Q: What does ML-r²SCAN+rVV10 give for C10H24CdBr2N4Te2 [P-1]?
A: The hole mass is 6 m_e.

Q: What does an ML model of a dielectric-dependent hybrid + SOC give for the interface of β-(AlxGa1−x)2O3 (x = 0.125) with β-Al0.75In0.5Ga0.75O3, (010) orientation, at the in-plane lattice constant of β-Al0.5In0.25Ga1.25O3 (remark: this method failed a lab check)?
A: The electron barrier from the first layer into the second is -0.2 eV.